Estimated by a model fitted to DFT

Crystal  Functional  W_sep [J/m^2]
R-3m Bi(01-12) on I41/amd Sn(100)  ML-r2SCAN+rVV10  0.79